# Neural-network predictions for known or invented materials (not calculations)

ML-r²SCAN shifted to the HSE06 gap gives Sr3Ac2UN6 (space group C2/m) an absorption threshold for vertical transitions at α = 10 μm⁻¹ of 2.7 eV.

ML-DFT-r2SCAN predicts that Si7Tc16Ni (space group P-1) has an absorptive part of the interband relative permittivity at 0.75 eV of 69.